Learned estimates of DFT results for materials that may not exist.

| compound | symmetry | system | functional | remark | result |
|---|---|---|---|---|---|
| AlP0.8125As0.1875/Ga0.875In0.125As heterojunction on a (001) In0.3125Al0.6875As0.9375P0.0625 substrate | - | - | ML-HSE06 + SOC | this method failed a lab check | VBO (first layer − the second layer) -0.7 eV |
| tetragonal calcium peroxide (001) with a tetragonal zirconium dihydride (101) overlayer | - | - | ML-r2SCAN+rVV10 with HSE06 band edges | this method failed a lab check | electron Schottky barrier 3.1 eV |
| orthorhombic Al2 Hf1 Ni1 | #63 | (1 3 1) slab | ML-DFT (r2SCAN) | - | surface energy γ 2.0 J/m2 |
| hexagonal As1 Pd1 Y1 | #189 | (11-21) slab | ML-DFT (r2SCAN) | - | surface energy γ 1.1 J/m2 |
| Ti3C2Cl2/monolayer gallium selenide | - | - | ML-r2SCAN+rVV10 | - | energy per unit area to separate the interface into unrelaxed slabs 0.2 J/m2 |
| CoTeS2 | R-3m | (0001) surface | ML-DFT (r2SCAN) | - | workfunction 4.9 eV |
| cubic Bi1 Se3 Sr4 | #221 | (1 0 0) slab | ML-RPBE | - | ΔE_ads(OH) at the RPBE level -0.2 eV |
| amorphous SiO2/HfO2 with an oxide layer of 75% Nb and 25% Ce | - | - | ML-DFT (r2SCAN) | a learned potential made the glass; this method failed a lab check; the HfO2 is largely crystalline | V_th shift -0.38 V |
| ZnV2O6 | R-3 | - | ML-DFT (r2SCAN) | - | shear modulus 42 GPa |
| purple plague (111)/monolayer gallium telluride | - | - | ML-r2SCAN+rVV10 | - | energy per unit area to separate the interface into unrelaxed slabs 0.4 J/m2 |
| orthorhombic Ge2 Na4 O13 Pb2 Ta2 | #55 | Li-for-Ge substitution, in the growth regime where the defect forms most readily | ML-r2SCAN with HSE06 band edges | further charges may be stable | formation energy for E_F in the middle of the band gap 0.6 eV |
| amorphous In19Se60Si6Te15 | - | - | ML-r2SCAN+rVV10 | a learned potential made the glass | formation energy -0.3 eV atom⁻¹ |